Estimated by a model fitted to DFT

We ran surrogate r²SCAN+rVV10 on P-3m1 PtSe2(0001) on Pm-3m TaIr3(111) and found that its work per unit area to separate the interface into two free surfaces is 1.87 J m-2. We ran surrogate r²SCAN+rVV10 on Pnma Ni2Si(001) on Cmcm MgTi2O5(001) (remark: this method failed a lab check: work of separation) and found that its work per unit area to separate the interface into two free surfaces is 1.61 J m-2. We ran surrogate r²SCAN+rVV10 on P-3m1 Sb2Te(0001) on P42/mnm SnO2(110) (remark: this method failed a lab check: work of separation) and found that its work per unit area to separate the interface into two free surfaces is 0.6 J m-2. When Hf₅Ge₃ (101̄0)/SrTiO₃ (110) is calculated with surrogate r²SCAN+rVV10 (remark: this method failed a lab check: work of separation), the work per unit area to separate the interface into two free surfaces is 2.71 J m-2.